Surrogate-model predictions

When Be on Hf's site next to interstitial Ni in HfO2 (space group Pca21) is calculated with estimated HSE06, the binding energy (positive if they attract) (Be_Hf(-2) + Ni_i(0) → Be_Hf–Ni_i(-2)) is 1.18 eV.